Machine-learning estimates, not calculations

{"formula": "ferroelectric orthorhombic HfO2", "case": "P_Hf-Ta_Hf pair", "xc": "ML-HSE06", "binding energy for all-neutral constituents [eV]": 1.22}
{"formula": "wurtzite GaN", "case": "hafnium in place of one gallium atom paired with a nitrogen vacancy", "xc": "estimated HSE06", "binding energy for E_F pinned at mid-gap [eV]": -0.57}
{"formula": "cubic Sc2O3", "sg": "Ia-3", "case": "Ca on Sc's site next to W on Sc's site", "xc": "surrogate HSE06", "binding energy (positive if they attract) (Ca_Sc(-1) + W_Sc(+1) → Ca_Sc–W_Sc(0)) [eV]": 0.39}
{"formula": "β-Ga2O3", "sg": "C2/m", "case": "C_O-Ni_i pair", "xc": "ML-estimated HSE06", "fixed-charge binding energy for C_O(+2) + Ni_i(+2) → C_O–Ni_i(+4) [eV]": -0.55}
{"formula": "cubic ZnS", "case": "Li interstitial beside a K interstitial", "xc": "ML-estimated HSE06", "binding energy when E_F lies at the conduction band's bottom [eV]": 0.61}
{"formula": "alpha-SnO", "sg": "P4/nmm", "case": "Sb_Sn-Ti_Sn pair", "xc": "ML-HSE06", "complex binding energy, Sb_Sn(+1) + Ti_Sn(0) → Sb_Sn–Ti_Sn(+1) [eV]": 0.01}
{"formula": "wurtzite AlN", "case": "C_N-Li_i pair", "xc": "ML-HSE06", "reaction energy gain for C_N(+3) + Li_i(+1) → C_N–Li_i(+4) [eV]": -0.55}
{"formula": "2H-WS2", "sg": "P63/mmc", "case": "complex of substitutional Se on the S sublattice and a vacant W site", "xc": "ML-predicted HSE06", "complex binding energy with E_F at mid-gap [eV]": 0.19}
{"formula": "cubic In2O3", "case": "Mg substituting for In paired with Ta on the In site", "xc": "estimated HSE06", "binding energy (positive if they attract) (Mg_In(-1) + Ta_In(+2) → Mg_In–Ta_In(+1)) [eV]": 0.89}
{"formula": "rutile GeO2", "case": "N occupying one O site in the first coordination shell of C on the Ge sublattice", "xc": "ML-HSE06", "binding energy with pair and constituents neutral [eV]": 0.66}
{"formula": "wurtzite ZnO", "sg": "P63mc", "case": "S at a site normally held by O next to the Ni_i defect", "xc": "estimated HSE06", "binding energy for S_O(0) + Ni_i(+1) → S_O–Ni_i(+1) [eV]": 0.15}
{"formula": "silicon", "case": "1NN complex of a single N interstitial with Mn at an interstitial site", "xc": "surrogate HSE06", "stabilization energy of the pair in Mn_i(+1) + N_i(-1) → Mn_i–N_i(0) [eV]": 2.37}
{"formula": "zinc-blende AlAs", "sg": "F-43m", "case": "As vacancy next to a N interstitial", "xc": "ML-HSE06", "binding energy (positive if they attract) (v_As(+1) + N_i(0) → v_As–N_i(+1)) [eV]": 2.04}
{"formula": "zinc-blende ZnSe", "case": "one Si atom in place of a host Zn atom immediately neighbouring the In_Zn substitutional defect", "xc": "surrogate HSE06", "energy released by the reaction In_Zn(+1) + Si_Zn(+2) → In_Zn–Si_Zn(+3) [eV]": -0.61}
{"formula": "α-Al2O3", "case": "Y_Al substitutional defect in the first coordination shell of Ga on the O sublattice", "xc": "surrogate HSE06", "complex binding energy with E_F at the valence band's top [eV]": 0.43}
{"formula": "cubic diamond (C)", "case": "complex of an extra N atom between lattice sites and substitutional Ru on the C site at nearest-neighbour separation", "xc": "surrogate HSE06", "stabilization energy of the pair in Ru_C(0) + N_i(0) → Ru_C–N_i(0) [eV]": 3.57}
{"formula": "rutile SnO2", "case": "La on Sn's site next to Sb on Sn's site", "xc": "ML-HSE06", "energy gain upon La_Sn(+1) + Sb_Sn(+1) → La_Sn–Sb_Sn(+2) [eV]": -0.04}
{"formula": "zinc-blende GaAs", "case": "one Al atom in place of a host Ga atom adjacent to Si substituting for Ga", "xc": "estimated HSE06", "binding energy (positive if they attract) (Al_Ga(0) + Si_Ga(+1) → Al_Ga–Si_Ga(+1)) [eV]": -0.02}
{"formula": "m-ZrO2", "case": "Cl interstitial adjacent to one Ta atom in place of a host Zr atom", "xc": "ML-HSE06", "binding energy (positive if they attract) (Fermi level at mid-gap) [eV]": 0.06}
{"formula": "4H-SiC", "case": "fluorine substituting for carbon next to substitutional oxygen on the carbon sublattice", "xc": "ML-predicted HSE06", "pair binding energy for a Fermi level at mid-gap [eV]": 0.03}
{"formula": "α-quartz SiO2", "case": "first-neighbour pair formed by S occupying one O site and the F_i defect", "xc": "ML-estimated HSE06", "energy gain upon S_O(+2) + F_i(+1) → S_O–F_i(+3) [eV]": 2.83}
{"formula": "Hf0.5Zr0.5O2 in hafnia's polar orthorhombic form, with Hf and Zr in alternate (001) planes", "case": "substitutional Cu on the Hf sublattice next to Mg replacing a Hf atom", "xc": "estimated HSE06", "binding energy (positive if they attract) (Cu_Hf(-1) + Mg_Hf(-1) → Cu_Hf–Mg_Hf(-2)) [eV]": 0.97}
{"formula": "fluorite CaF2", "case": "tantalum at a calcium site beside a Li_Ca substitution", "xc": "ML-predicted HSE06", "neutral complex dissociation energy [eV]": 7.16}
{"formula": "hafnon, HfSiO4", "case": "1NN complex of Ta on the Si sublattice with the Ti_Hf substitutional defect", "xc": "estimated HSE06", "complex binding energy for total charge 0 [eV]": 0.78}
{"formula": "bulk 2H-MoS2", "case": "Lu_Mo-O_S pair", "xc": "ML-HSE06", "neutral binding energy [eV]": 0.63}
{"formula": "orthorhombic Si2N2O", "case": "Ga on the Si site paired with Zr substituting for Si", "xc": "ML-estimated HSE06", "complex binding energy for total charge -3 [eV]": -1.03}
{"formula": "hexagonal La2O3", "sg": "P-3m1", "case": "1NN complex of a single Cl atom replacing O with interstitial Fe", "xc": "estimated HSE06", "binding energy (positive if they attract) (Fermi level at mid-gap) [eV]": 0.03}
{"formula": "sphalerite-type CdTe", "case": "I_Te-Co_i complex", "xc": "ML-predicted HSE06", "reaction energy gain for I_Te(+1) + Co_i(+1) → I_Te–Co_i(+2) [eV]": -0.25}
{"formula": "anatase TiO2", "case": "substitutional Be on the Ti site with a single Al atom replacing Ti as its nearest neighbour", "xc": "estimated HSE06", "binding energy (positive if they attract) (between neutral defects) [eV]": 0.79}
{"formula": "cubic BAs", "sg": "F-43m", "case": "first-neighbour pair formed by the Mo_B substitutional defect and the Se_As substitutional defect", "xc": "estimated HSE06", "binding energy (positive if they attract) (Mo_B(0) + Se_As(+1) + e⁻ → Mo_B–Se_As(0)) [eV]": 0.98}
{"formula": "tetragonal SrTiO3", "case": "nearest-neighbor pair of P substituting for Ti and substitutional Ca on the Sr sublattice", "xc": "estimated HSE06", "neutral complex dissociation energy [eV]": -0.09}
{"formula": "crystalline InGaZnO4, with Ga and Zn ordered in rows", "case": "single Sb atom replacing Ga next to Sr substituting for Zn", "xc": "surrogate HSE06", "binding energy (positive if they attract) (Sb_Ga(+2) + Sr_Zn(0) → Sb_Ga–Sr_Zn(+2)) [eV]": 0.05}